Surrogate-model predictions

At the ML-predicted HSE06 level, substitutional chlorine on the silicon sublattice next to a phosphorus atom occupying a carbon site in 3C-SiC (remark: shallow levels aren't counted) shows a +2/+1 level below the conduction band minimum of 0.78 eV.
At the estimated HSE06 level, the O interstitial directly beside the Nb_Al substitutional defect in α-Al2O3 in R-3c (remark: shallow levels aren't counted) shows a 0/-1 thermodynamic level below the CBM of 3.26 eV.
At the ML-predicted HSE06 level, the nearest-neighbour pair of Re substituting for Hf and the Br-on-O substitution in HfZrO4 in Pc (an ordered alloy) (remark: shallow levels aren't counted) shows a +4/+3 thermodynamic level below the CBM of 3.28 eV.
According to ML-HSE06, a nearest-neighbor pair of an extra, interstitial Mn atom and Pt on the Si site in diamond cubic Si (remark: shallow levels aren't counted) has a transition level below conduction band (+1/0) of 0.47 eV.
According to ML-estimated HSE06, Mo on Ti's site next to interstitial H in rutile TiO2 (remark: shallow levels aren't counted) has a depth of the +3/+2 level below the CBM of 1.03 eV.
According to surrogate HSE06, a complex of Al on the Ga sublattice and the Mn-on-Ga substitution at nearest-neighbour separation in β-Ga2O3 (remark: shallow levels aren't counted) has an energy of the +2/+1 transition below the conduction band bottom of 3.64 eV.
According to estimated HSE06, a C atom at an interstitial site beside a C_Si substitution in β-Si3N4 (remark: shallow levels aren't counted) has a distance of the +2/+1 level below the conduction band of 4.38 eV.
According to ML-estimated HSE06, the N_Al substitutional defect and one Ca atom in place of a host Al atom on neighbouring sites in wurtzite AlN (remark: shallow levels aren't counted) has a 0/-1 transition level relative to the CBM (downward) of 2.83 eV.